Estimates, from a fitted model

# ML-estimated band gap energy [electron-volts]; ML-estimated formation enthalpy per atom [eV atom⁻¹]; ML-estimated point of fusion [K]
Ce3.68Sm0.32Si2S3O7: 2.87, -3.27, 2100
WLi2HfO6: 3.89, -2.78, 1700
Ho0.5Y1.5SO2: 4.50, -3.67, 2400
SiFeP2S6: 1.79, -0.49, 920
K0.95Cs0.05SrCO3F: 6.40, -2.64, 1400
NiFeLa2O6: 1.01, -2.70, 1900
Rb2GeBr6: 2.41, -1.34, 750
SrMg5S6: 4.37, -1.85, 1900